Q: What does ML-r²SCAN+rVV10 give for a trigonal cadmium bromide CdBr₂(0001) slab (space group P3̄m1)?
A: The E_vac − E_VBM is 7.52 eV.

Q: What does ML-DFT-r2SCAN give for monoclinic thorium zirconium selenide ThZrSe₆ (space group Pm)?
A: The bulk elastic modulus is 24.1 GPa.

Task: estimate the ML-DFT-r2SCAN result for Co-Al-B-Cr glass (24 at.% Al, 14 at.% B and 14 at.% Cr, balance Co) (remark: a learned potential made the glass).
Answer: formation energy -0.04 eV atom⁻¹

Task: estimate the ML-DFT-PBEsol result for cubic Na₂CaMg₃Ni₆H₁₈ (space group Fm3̄m).
Answer: electron-phonon resistivity at 300 K 6.2 μΩ·cm

Q: What does ML-r²SCAN+rVV10 with HSE06 band edges give for Cr(100) deposited on Bi₄Ge₃O₁₂(100) (remark: this method failed a lab check)?
A: The electron Schottky barrier is 1.79 eV.

Task: estimate the ML-DFT-HSE06 result for C on N's site in Zn4P6ON12 (space group I-43m) (remark: further charges may be stable).
Answer: (0/-) defect level above the top of the valence band 2.29 eV

Task: estimate the ML-r²SCAN+rVV10 result for amorphous Sb-Se-Te-S (24 at.% Se, 9 at.% Te and 5 at.% S, balance Sb) (remark: a learned potential made the glass).
Answer: dens. 5.69 g/cm^3

Task: estimate the ML-r²SCAN+rVV10 with HSE06 band edges result for Nb₃Te₄(101̄0) deposited on LaAsTe(001) (remark: this method failed a lab check).
Answer: electron Schottky barrier 0.05 eV

Task: estimate the ML-r²SCAN+rVV10 result for amorphous scandium titanium oxide (Sc₀.₈₈Ti₀.₁₂O₁.₅₆) (remark: a learned potential made the glass).
Answer: Young modulus 138 GPa

Task: estimate the ML-r²SCAN+rVV10 result for a rhombohedral PaSiBr(0001) slab (space group R3̄m).
Answer: work function Φ 4.24 eV

Q: What does ML-DFT-r2SCAN give for the (10-11) surface of KPd3Sn2 (space group P6/mmm)?
A: The work function Φ is 3.67 eV.

Q: What does ML-r²SCAN with HSE06 band edges give for VCoSi on top of CdS(0001̄) (remark: this method failed a lab check)?
A: The electron Schottky barrier is 0.51 eV.